trigonal CDy2N2O2 (P-3m1, #164) was studied in ML-r2SCAN+rVV10 (remark: 4f levels left out), where its predicted E_gap equals 4.39 eV.

Within ML-r2SCAN+rVV10 with HSE06 band edges, the Rh(111)/monolayer PtTe2 junction (remark: this method failed a lab check) is found to have a φ_Bn of 1.06 eV.

monoclinic Cs2O7W2(001) (C2/m, #12) (from the bulk band edges) was studied in ML-r2SCAN, where its ionisation energy equals 6.73 eV.

glassy nickel-copper-hydrogen (58 at.% Ni, 12 at.% Cu and 30 at.% H, mass density 2.498 g cm⁻³) was studied in ML-r2SCAN+rVV10 (remark: a learned potential made the glass), where its Young's modulus (Y) equals 169 GPa.

triclinic P4Sb2Zn3 (P-1, #2) was studied in ML-r2SCAN+rVV10, where its shear modulus μ equals 33.0 GPa.

orthorhombic AuGeOs5Sc2Si4 (Immm, #71) was studied in ML-r2SCAN, where its plasma frequency equals 3.10 eV.

Within ML-r2SCAN, tetragonal AlBa6Rh(103) (I4/mmm, #139) is found to have a work function Φ of 2.34 eV.

Within ML-r2SCAN, a neutral Mg-site vacancy in orthorhombic MgRu3Sc2 (Fmmm, #69) (Mg-rich limit) is found to have an energy of formation of 2.00 eV.

Within ML-r2SCAN+rVV10, amorphous Ta96Te4 oxide (remark: a learned potential made the glass) is found to have a Young's modulus (Y) of 90 GPa.

the Ca0.5Sr0.5TiO3/NaNbO3 interface (substrate: K0.5Ag0.5TaO3(001)) was studied in an ML model of a dielectric-dependent hybrid + spin-orbit coupling (remark: this method failed a lab check), where its valence band lineup (Sr0.5Ca0.5TiO3 measured from NaNbO3) equals 0.15 eV.

the Ga0.625In0.375As/In0.5Al0.5As0.0625P0.9375 interface (substrate: Ge(001)) was studied in ML-HSE06 + spin-orbit coupling (remark: this method failed a lab check), where its valence band lineup (In0.375Ga0.625As measured from In0.5Al0.5As0.0625P0.9375) equals 0.85 eV.

Within ML-r2SCAN, monoclinic Mg4Sc4Zr (C2, #5) is found to have a predicted E_gap of 0.00 eV.

Within ML-r2SCAN, monoclinic Au4CsIn3Ta2 (P2/c, #13) is found to have a bulk modulus B_0 of 43.1 GPa.

Li3Mn8Ga5 (Pm-3m) was studied in ML-r2SCAN, where its ΔE_f equals -0.18 eV per atom.

Within ML-r2SCAN+rVV10, F-43m ZnS(110) on Pna21 ZnSiN2(010) (remark: this method failed a lab check) is found to have an ideal work of separation (W_sep) of 0.96 J/m².

tetragonal GeO24Si2Ti3Zr6(100) (I-4, #82) was studied in an ML model of the study of adsorption in HSE06 (starting from r2SCAN's structures), where its adsorption energy E_ads of OH calculated with the HSE06 hybrid functional equals 1.40 eV.